Estimates, from a fitted model

Columns: ML-estimated formation enthalpy [eV/atom]; ML-estimated Debye temperature [K]; ML-estimated fusion temperature [kelvin]; ML-estimated volume modulus [GPa]; ML-estimated heat conductivity [W/(cm K)]
Ag$_{0.4}$Ho$_{0.6}$S$_{2}$ -1.20, 259, 1300, 66, 0.015
RbBrO$_{2}$F$_{2}$ -1.16, 184, 480, 15.0, 0.0070
SrHgCl$_{3}$ -1.95, 170, 750, 29.7, 0.0055
Ir2Co 0.02, 400, 2000, 300, 0.72
FI -0.87, 138, 350, 11.7, 0.012
Cs$_{2}$Li$_{2}$Re$_{2}$Se$_{9}$ -0.73, 135, 850, 14.7, 0.009
Na3AgTe2 -0.84, 177, 990, 23.1, 0.009
MoAl$_{2}$ -0.29, 530, 1900, 157, 0.09
Na$_{2}$HgS$_{2}$ -0.88, 196, 930, 26.2, 0.013
Sr$_{3}$Si$_{4}$ -0.47, 331, 1400, 49.2, 0.043
KH$_{2}$BrO (Pm$\bar{3}$m) -1.42, 223, 590, 17.1, 0.013
La$_{6}$Yb$_{2}$Mn$_{2}$Al$_{2}$S$_{17}$ -2.06, 274, 1700, 65, 0.011
Eu2SeTe4O14 -1.75, 272, 1100, 57, 0.016
PbV$_{2}$P$_{2}$O$_{9}$ -2.44, 441, 1400, 87, 0.030
TmFe₂PO₇ -2.57, 478, 1600, 148, 0.041
CeRh5 -0.35, 320, 2000, 187, 0.26